Calculated results with some random noise added

zinc-blende SiGe [F-43m], Sb on Si's site next to a vacancy of Si, an ordered alloy
functional: approximate HSE06 hybrid DFT
remark: Sb_Si–v_Si(0) can rearrange into a lower defect; Sb_Si–v_Si can rearrange into a lower defect
pairing energy (> 0 is attractive) for neutral pair from neutral constituents: 1.79 eV

cassiterite (stannic oxide), defect pair of a Ta-on-Sn substitution and a Zn-on-Sn substitution
functional: approximate HSE06 hybrid DFT
pairing energy (> 0 is attractive) for Ta(Sn)⁺ + Zn(Sn)⁻ ⇌ (Ta(Sn)–Zn(Sn))⁰: 1.56 eV

4H-SiC [P63mc], C on Si's site next to N on C's site
functional: approximate HSE06 hybrid DFT
pairing energy (> 0 is attractive) for EF = Ev + Eg/2: -0.42 eV

gallium(III) nitride, defect pair of a Li-on-Ga substitution and a P-on-N substitution
functional: approximate HSE06 hybrid DFT
remark: Li_Ga–P_N can rearrange into a lower defect
pairing energy (> 0 is attractive) for EF = Ev + Eg/2: 0.56 eV

2H-tungsten disulphide [P63/mmc, No. 194], defect pair of a Re-on-W substitution and a S-site vacancy
functional: approximate HSE06 hybrid DFT
remark: the donor level of Re_W is probably too deep
pairing energy (> 0 is attractive) for Re(W)⁰ + V(S)⁻ ⇌ (Re(W)–V(S))⁻: 1.1 eV

c-boron arsenide, defect pair of a Be-on-B substitution and a Be-on-B substitution
functional: approximate HSE06 hybrid DFT
pairing energy (> 0 is attractive) for neutral pair from neutral constituents: 0.19 eV

rhombohedral LaAlO3 [R-3c], Ca on La's site next to F on O's site
functional: approximate HSE06 hybrid DFT
pairing energy (> 0 is attractive) for EF = Ev + Eg/2: 0.06 eV

InGaZnO4 [P2/m], Al on Zn's site next to Li on Zn's site, an ordered alloy
functional: approximate HSE06 hybrid DFT
pairing energy (> 0 is attractive) for neutral pair from neutral constituents: 2.89 eV

α-aluminium oxide, defect pair of a Mg-on-Al substitution and a Mg-on-Al substitution
functional: approximate HSE06 hybrid DFT
pairing energy (> 0 is attractive) for Mg(Al)⁻ + Mg(Al)⁰ ⇌ (Mg(Al)–Mg(Al))⁻: 0.04 eV

cubic yttrium(III) oxide, defect pair of a Ge-on-Y substitution and an O-site vacancy
functional: approximate HSE06 hybrid DFT
remark: some electrons of Ge_Y(-2) may be the host's own
pairing energy (> 0 is attractive) for Ge(Y)²⁻ + V(O)⁰ ⇌ (Ge(Y)–V(O))²⁻: 1.63 eV

α-quartz SiO2 [P3221], interstitial F next to interstitial H
functional: approximate HSE06 hybrid DFT
remark: F_i can rearrange into a lower defect
pairing energy (> 0 is attractive) for F(i)⁰ + H(i)⁺ ⇌ (F(i)–H(i))⁺: 0.53 eV

monoclinic hafnium dioxide [P21/c, No. 14], defect pair of a Ba-on-Hf substitution and an In-on-Hf substitution
functional: approximate HSE06 hybrid DFT
remark: the host may rearrange around Ba_Hf–In_Hf(0); the host may rearrange around Ba_Hf(+1); a lower state of Ba_Hf(+1) may be missing
pairing energy (> 0 is attractive) for Ba(Hf)⁺ + In(Hf)⁻ ⇌ (Ba(Hf)–In(Hf))⁰: 1.11 eV

germanium, defect pair of a substitutional Bi dopant and an O interstitial
functional: approximate HSE06 hybrid DFT
remark: the host may rearrange around Bi_Ge–O_i(-1)
pairing energy (> 0 is attractive) for Bi(Ge)⁺ + O(i)⁰ + 2 e⁻ ⇌ (Bi(Ge)–O(i))⁻: -0.16 eV

indium(III) phosphide, defect pair of a Be-on-In substitution and a C-on-P substitution
functional: approximate HSE06 hybrid DFT
pairing energy (> 0 is attractive) for Be(In)⁻ + C(P)⁻ + h⁺ ⇌ (Be(In)–C(P))⁻: -0.4 eV

bixbyite In2O3 [Ia-3], C on O's site next to Si on In's site
functional: approximate HSE06 hybrid DFT
remark: C_O–Si_In(+5) has rearranged away from the named sites; C_O–Si_In(+5) may not be converged; the host may rearrange around C_O(+4)
pairing energy (> 0 is attractive) for C(O)⁴⁺ + Si(In)⁺ ⇌ (C(O)–Si(In))⁵⁺: 0.99 eV

gallium(III) arsenide, defect pair of a Be-on-Ga substitution and a C-on-As substitution
functional: approximate HSE06 hybrid DFT
pairing energy (> 0 is attractive) for neutral pair from neutral constituents: -0.91 eV

aluminum nitride, defect pair of a Ga-on-Al substitution and a native N interstitial
functional: approximate HSE06 hybrid DFT
pairing energy (> 0 is attractive) for Ga(Al)⁰ + N(i)⁺ ⇌ (Ga(Al)–N(i))⁺: 0.03 eV

tetragonal stannous oxide, defect pair of a F-on-O substitution and an In-on-Sn substitution
functional: approximate HSE06 hybrid DFT
pairing energy (> 0 is attractive) for neutral pair from neutral constituents: 1.13 eV

CuAu-type In0.5Ga0.5As, defect pair of a S-on-As substitution and a Te-on-As substitution, ordered arrangement of the alloy atoms
functional: approximate HSE06 hybrid DFT
pairing energy (> 0 is attractive) for S(As)⁺ + Te(As)⁺ ⇌ (S(As)–Te(As))²⁺: -0.35 eV

carbon [Fd-3m, No. 227], defect pair of a vacancy and a H interstitial
functional: approximate HSE06 hybrid DFT
pairing energy (> 0 is attractive) for V(C)⁻ + H(i)⁰ ⇌ (V(C)–H(i))⁻: 6.13 eV

baddeleyite (zirconium oxide), defect pair of a C-on-O substitution and a Ta-on-Zr substitution
functional: approximate HSE06 hybrid DFT
pairing energy (> 0 is attractive) for EF = Ev + Eg/2: 0.01 eV

MgO [Fm-3m], Al on Mg's site next to Na on Mg's site
functional: approximate HSE06 hybrid DFT
pairing energy (> 0 is attractive) for p-type limit, EF = Ev: -0.15 eV

β-gallia [C2/m, No. 12], defect pair of an In-on-Ga substitution and a Sn-on-Ga substitution
functional: approximate HSE06 hybrid DFT
pairing energy (> 0 is attractive) for neutral pair from neutral constituents: -0.17 eV

dicopper oxide [Pn-3m, No. 224], defect pair of a Cl-on-O substitution and a Na-on-Cu substitution
functional: approximate HSE06 hybrid DFT
pairing energy (> 0 is attractive) for neutral pair from neutral constituents: 0.5 eV

hexagonal boron nitride, defect pair of an Al-on-B substitution and a C-on-B substitution
functional: approximate HSE06 hybrid DFT
pairing energy (> 0 is attractive) for EF = Ev + Eg/2: 0.34 eV

diamond cubic Si [Fd-3m], Ga on Si's site next to Ga on Si's site
functional: approximate HSE06 hybrid DFT
pairing energy (> 0 is attractive) for neutral pair from neutral constituents: 1.23 eV

tetragonal SrTiO3 [I4/mcm], Na on Sr's site next to Sc on Ti's site
functional: approximate HSE06 hybrid DFT
remark: sensitive to the host's soft mode; the perfect host can distort, which the reference lacks
pairing energy (> 0 is attractive) for Na(Sr)⁻ + Sc(Ti)⁻ ⇌ (Na(Sr)–Sc(Ti))²⁻: -0.41 eV

ordered Hf0.5Zr0.5O2 [Pc, No. 7], defect pair of a Mg-on-Hf substitution and a W-on-Hf substitution, ordered arrangement of the alloy atoms
functional: approximate HSE06 hybrid DFT
pairing energy (> 0 is attractive) for EF = Ev + Eg/2: 0.87 eV

zircon-type hafnium orthosilicate, defect pair of a N-on-O substitution and an Y-on-Hf substitution
functional: approximate HSE06 hybrid DFT
pairing energy (> 0 is attractive) for neutral pair from neutral constituents: 0.99 eV

α-quartz germanium oxide [P3121, No. 152], defect pair of a P-on-Ge substitution and an Y-on-Ge substitution
functional: approximate HSE06 hybrid DFT
remark: Y_Ge can rearrange into a lower defect
pairing energy (> 0 is attractive) for P(Ge)⁺ + Y(Ge)⁰ ⇌ (P(Ge)–Y(Ge))⁺: 1.13 eV

beta-silicon nitride [P63/m, No. 176], defect pair of a Hf-on-Si substitution and antisite Si on the N sublattice
functional: approximate HSE06 hybrid DFT
pairing energy (> 0 is attractive) for neutral pair from neutral constituents: 0.19 eV